orthorhombic AgMg3Sb (Cmcm, no. 63) by ML-r2SCAN → predicted bandgap 0.00 eV